Approximate values: calculated results with some random noise added.

In the case of cubic lead selenide (100) on a tetragonal InGaP2(100) [zincblende (110)] substrate, the valence-band edge of PbSe above that of InGaP2 from approximate r2SCAN+rVV10 with HSE06 band edges is about 0.0 eV.
The table lists the approximate r2SCAN+rVV10 with HSE06 band edges valence-band edge of La2O3 above that of CaMg2As2 for trigonal lanthanum oxide (0001) on a trigonal CaMg2As2(0001) substrate as -2.91 eV.
With the approximate r2SCAN+rVV10 with HSE06 band edges functional, the valence-band edge of BaSe3 above that of ZnTe for tetragonal barium triselenide (100) on a cubic zinc telluride (111)B substrate works out to -0.9 eV.
Q: What is the approximate r2SCAN+rVV10 with HSE06 band edges valence-band edge of SnO2 above that of Sc2O3 for tetragonal tin dioxide (100) on a cubic scandium oxide (100) substrate? A: -0.31 eV.
